Learned estimates of DFT results for materials that may not exist (not calculations).

an ML model of a learned potential predicts that a-Te0.75Se0.15Sb0.07Ge0.03 has a density ρ of 5.66 g/cc.
an ML model of a learned potential gives a-Te0.58Si0.14As0.13Ge0.08Se0.07 a density ρ of 4.76 g/cc.